# Estimates from a network trained on simulations for materials that may not exist (not simulated directly)

ML-r2SCAN run on amorphous Co83Al17 oxide (remark: a learned potential made the glass) finished: static dielectric constant = 12.5
ML-r2SCAN run on amorphous B57N23Ta20 at 2.115 g/cm³ (remark: a learned potential made the glass) finished: static dielectric constant = 13.9
ML-r2SCAN run on amorphous SiO₂-K₂O-Ta₂O₅-Li₂O (14.5 mol% K₂O, 8.8 mol% Ta₂O₅ and 2.5 mol% Li₂O, balance SiO₂) (remark: a learned potential made the glass) finished: static dielectric constant = 6.42
ML-r2SCAN run on amorphous H₁₃N₁₂O₁₆S₅₉ (2.040 g/cm3) (remark: a learned potential made the glass) finished: static dielectric constant = 6.17
ML-r2SCAN run on amorphous Cu₃₄O₁₁Si₅₅ (2.305 g/cm3) (remark: a learned potential made the glass) finished: static dielectric constant = 16.0
ML-r2SCAN run on amorphous Hf₀.₇₈Ba₀.₁₅Al₀.₀₇OxNy (N/(N+O) = 0.15) (remark: a learned potential made the glass) finished: static dielectric constant = 18.1
ML-r2SCAN run on amorphous ZrO₂-Al₂O₃-CaO-ZnO (16.3 mol% CaO, 12 mol% ZnO and 8.7 mol% Al₂O₃, balance ZrO₂) (remark: a learned potential made the glass) finished: static dielectric constant = 18.9
ML-r2SCAN run on amorphous Hf75Te15Zr10 oxynitride with 50% N (remark: a learned potential made the glass) finished: static dielectric constant = 25.2
ML-r2SCAN run on amorphous Ge₀.₆₅Hf₀.₂₃Sn₀.₁₂O₂ (remark: a learned potential made the glass) finished: static dielectric constant = 9.6
ML-r2SCAN run on amorphous Ge24Si8Pb68 (remark: a learned potential made the glass) finished: static dielectric constant = 27.0
ML-r2SCAN run on amorphous As52Ge18Te30 (remark: a learned potential made the glass) finished: static dielectric constant = 19.7
ML-r2SCAN run on amorphous HfO₂-MgO (36 mol% MgO, balance HfO₂) (remark: a learned potential made the glass) finished: static dielectric constant = 16.8
ML-r2SCAN run on amorphous Ge₄Se₉₆ (remark: a learned potential made the glass) finished: static dielectric constant = 8.0
ML-r2SCAN run on amorphous Ta₂O₅-SrO-HfO₂ (33.5 mol% HfO₂ and 24.2 mol% Ta₂O₅, balance SrO) (remark: a learned potential made the glass) finished: static dielectric constant = 15.6
ML-r2SCAN run on amorphous Zn₀.₇₇Sn₀.₁₃Ga₀.₁O₁.₁₈ (remark: a learned potential made the glass) finished: static dielectric constant = 13.1
ML-r2SCAN run on amorphous TiO₂/La₂O₃-doped TeO₂ (18.8 mol% TiO₂ and 4.2 mol% La₂O₃) (remark: a learned potential made the glass) finished: static dielectric constant = 23.1
ML-r2SCAN run on amorphous HfO₂-Y₂O₃-ZrO₂-Sc₂O₃ (18.2 mol% ZrO₂, 12.7 mol% Y₂O₃ and 8.5 mol% Sc₂O₃, balance HfO₂) (remark: a learned potential made the glass) finished: static dielectric constant = 20.3
ML-r2SCAN run on amorphous Zr₀.₇₃Te₀.₂₇OxNy (N/(N+O) = 0.2) (remark: a learned potential made the glass) finished: static dielectric constant = 23.8
ML-r2SCAN run on amorphous Si₀.₅₅H₀.₂₉C₀.₁₆ (1.937 g/cm3) (remark: a learned potential made the glass) finished: static dielectric constant = 11.0
ML-r2SCAN run on amorphous Hf₀.₉Ba₀.₁OxNy (N/(N+O) = 0.5) (remark: a learned potential made the glass) finished: static dielectric constant = 22.7
ML-r2SCAN run on amorphous SiO₂-Nb₂O₅-Ta₂O₅-TiO₂ (18.4 mol% Nb₂O₅, 18.4 mol% TiO₂ and 13.2 mol% Ta₂O₅, balance SiO₂) (remark: a learned potential made the glass) finished: static dielectric constant = 11.7
ML-r2SCAN run on amorphous Ag₁₆In₇Se₇₇ (remark: a learned potential made the glass) finished: static dielectric constant = 18.4
ML-r2SCAN run on amorphous Ge₆Se₇₅Te₁₉ (remark: a learned potential made the glass) finished: static dielectric constant = 13.2
ML-r2SCAN run on amorphous ZrO₂-TiO₂-Al₂O₃-HfO₂ (25.9 mol% TiO₂, 15.1 mol% HfO₂ and 8.1 mol% Al₂O₃, balance ZrO₂) (remark: a learned potential made the glass) finished: static dielectric constant = 21.6
ML-r2SCAN run on amorphous TeO₂-PbO (36 mol% PbO, balance TeO₂) (remark: a learned potential made the glass) finished: static dielectric constant = 21.8
ML-r2SCAN run on amorphous Al46Cu24Nb23Si7 oxide (remark: a learned potential made the glass) finished: static dielectric constant = 12.1
ML-r2SCAN run on amorphous Al₂O₃-P₂O₅-ZrO₂ (27.6 mol% P₂O₅ and 9.5 mol% ZrO₂, balance Al₂O₃) (remark: a learned potential made the glass) finished: static dielectric constant = 6.91
ML-r2SCAN run on amorphous Si₀.₆₄Mg₀.₃₂Ca₀.₀₄OxNy (N/(N+O) = 0.24) (remark: a learned potential made the glass) finished: static dielectric constant = 7.5
ML-r2SCAN run on amorphous In₀.₆₄Ga₀.₂Sn₀.₁₆O₁.₅₈ (remark: a learned potential made the glass) finished: static dielectric constant = 15.2
ML-r2SCAN run on amorphous Fe72Mg28 oxynitride with 67% N (remark: a learned potential made the glass) finished: static dielectric constant = 15.6
ML-r2SCAN run on amorphous Nb₂O₅-Ta₂O₅-HfO₂ (27.6 mol% HfO₂ and 14.7 mol% Ta₂O₅, balance Nb₂O₅) (remark: a learned potential made the glass) finished: static dielectric constant = 21.0
ML-r2SCAN run on amorphous Ta₀.₈₅Te₀.₁Zr₀.₀₅O₂.₄₂₅ (remark: a learned potential made the glass) finished: static dielectric constant = 19.5